Approximate values from a learned model for known or invented materials (not simulated directly):

formula, symmetry, method, worst-axis ρ0λ [×10⁻¹⁶ Ω m²]
Pt₈B₂As, #12, ML-r2SCAN, 20.9
Ni5Ga3Al, P63/mcm, ML-r2SCAN, 15.3
Hf₃MgCo₁₂Ni₆, #1, ML-r2SCAN, 22.9
CaCu₂Zr₆, #123, ML-r2SCAN, 39.8
LaZnInBi₂, #12, ML-r2SCAN+rVV10, 128
ZrZnAgPd₅Pt₄, #63, ML-r2SCAN, 17.9
SrCa₅, #8, ML-r2SCAN, 24.9
MgRu₂Si₂, #127, ML-r2SCAN, 17.1
MgZn₁₁Sn, #12, ML-r2SCAN, 13.2
Sr₃LaPt₇Au₃, #38, ML-r2SCAN, 41.7
LaAl₃Si₃, #148, ML-r2SCAN, 355
Hf₂SnC₃, #164, ML-r2SCAN, 46.7
Mo₄FeC₃, #140, ML-r2SCAN, 22.2
CaY₂Sn₃Rh₃, #123, ML-r2SCAN, 29.0
LaGa₃Cu₄AgTe₉, #189, ML-r2SCAN+rVV10, 161
ZnNi₂Al₉, #123, ML-r2SCAN, 13.2